Estimated by a model fitted to DFT

ML-predicted r²SCAN+rVV10 run on cubic hafnium carbide (100) on top of monoclinic PbTi3O7(001) (remark: this method failed a lab check: work of separation) finished: work of separation = 1.75 J/m²
ML-predicted r²SCAN+rVV10 run on cubic LiAlGe(110) on top of orthorhombic Si2CN4(100) finished: work of separation = 1.31 J/m²
ML-predicted r²SCAN+rVV10 run on cubic YZn(100) on top of orthorhombic Y3TaO7(100) (remark: this method failed a lab check: work of separation) finished: work of separation = 1.57 J/m²
ML-predicted r²SCAN+rVV10 run on cubic copper(100) on top of tetragonal Ba2Nb5O9(001) finished: work of separation = 1.47 J/m²
ML-predicted r²SCAN+rVV10 run on I41/amd ScVO4(101) on Pnma CaSnO3(010) finished: work of separation = 1.45 J/m²
ML-predicted r²SCAN+rVV10 run on cubic Co2FeAl(110) on top of cubic potassium iodide (110) (remark: this method failed a lab check: work of separation) finished: work of separation = 0.58 J/m²
ML-predicted r²SCAN+rVV10 run on tetragonal ditungsten boride (211) on top of tetragonal PrSF(001) (remark: this method failed a lab check: work of separation) finished: work of separation = 1.91 J/m²
ML-predicted r²SCAN+rVV10 run on titanium disilicide (001) (Fddd) on top of tetragonal VNi3(101) finished: work of separation = 4.74 J/m²
ML-predicted r²SCAN+rVV10 run on cubic YbIn(110) on top of orthorhombic cobalt monoboride (210) finished: work of separation = 2.9 J/m²
ML-predicted r²SCAN+rVV10 run on cubic iron rhodium (110) on top of trigonal MgO2H2(0001) (remark: this method failed a lab check: work of separation) finished: work of separation = 0.34 J/m²
ML-predicted r²SCAN+rVV10 run on cubic PrHg(110) on top of cubic Co2FeAl(111) finished: work of separation = 3.06 J/m²
ML-predicted r²SCAN+rVV10 run on calcium(001) deposited on lithium tantalate (10−10) (remark: this method failed a lab check: a work of adhesion's change between two substrates) finished: work of separation = 1.4 J/m²